Calculated results with some random noise added

cubic Sc2O3, N_O-N_O complex by approximate HSE06 -> binding energy (positive if they attract) (between neutral defects) 1.53 eV
wurtzite GaN, Sc substituting for Ga with the Sc_Ga substitutional defect as its nearest neighbour by approximate HSE06 -> binding energy evaluated at the conduction band's bottom -0.34 eV
InGaZnO4 (space group P2/m), nearest-neighbor pair of a Si_Ga substitution and Mg substituting for Zn, an ordered alloy by approximate HSE06 -> binding energy (positive if they attract) (Fermi level at the conduction band's bottom) 0.27 eV
2H-WS2 (space group P63/mmc), nearest-neighbour configuration of Cl at a site normally held by S and Cl substituting for S by approximate HSE06 -> binding energy at E_F = the conduction band's bottom 0.61 eV
monoclinic ZrO2, substitutional Y on the Zr site and Mg occupying one Zr site side by side by approximate HSE06 -> binding energy of the -3 complex -0.02 eV
rutile (TiO2), Nb_Ti substitution beside a F atom occupying an O site by approximate HSE06 (remark: sensitive to the host's soft mode) -> binding energy when E_F lies at mid-gap -0.25 eV
HfZrO4 (space group Pc), N on O's site next to Y on Hf's site, an ordered alloy by approximate HSE06 -> complex binding energy for total charge +3 0.36 eV
alpha-quartz SiO2, N_O-Na_i pair by approximate HSE06 -> energy gain upon N_O(-1) + Na_i(+1) → N_O–Na_i(0) 1.32 eV
alpha-Al2O3, nearest-neighbor pair of an Al vacancy and substitutional Hf on the Al sublattice by approximate HSE06 (remark: v_Al(+3) can rearrange into a lower defect; the host may rearrange around v_Al(+3); v_Al can rearrange into a lower defect) -> binding energy with the Fermi level at the valence band's top -0.5 eV
cubic AlAs, nearest-neighbour configuration of one Te atom in place of a host As atom and the Te_As substitutional defect by approximate HSE06 -> energy gain upon Te_As(+1) + Te_As(+1) → Te_As–Te_As(+2) -0.24 eV
periclase (MgO), single F atom replacing O next to a single N atom replacing O by approximate HSE06 (remark: F_O–N_O(+4) may not be converged) -> binding energy (positive if they attract) (F_O(+1) + N_O(+3) → F_O–N_O(+4)) -0.81 eV
3C-SiC (space group F-43m), complex of a vacancy on the Si sublattice and a vacancy left by a missing Si atom at nearest-neighbour separation by approximate HSE06 (remark: v_Si–v_Si(-2) can rearrange into a lower defect; v_Si can rearrange into a lower defect) -> Fermi-level-dependent binding energy at the conduction band's bottom -0.89 eV
diamond (C), carbon interstitial paired with an extra, interstitial carbon atom by approximate HSE06 -> energy lowering upon pairing, C_i(0) + C_i(0) → C_i–C_i(0) 6.93 eV
bixbyite In2O3 (space group Ia-3), In vacancy beside Sn at an In site by approximate HSE06 (remark: the host may rearrange around Sn_In–v_In(+2); the host may rearrange around v_In(+1)) -> energy gain upon Sn_In(+1) + v_In(+1) → Sn_In–v_In(+2) 0.24 eV
monoclinic HfO2, 1NN complex of one C atom in place of a host O atom with the O vacancy by approximate HSE06 -> binding energy of the pair in charge state 0 1.63 eV
quartz-type GeO2, F_O-F_O complex by approximate HSE06 -> pair binding energy at total charge -2 -0.27 eV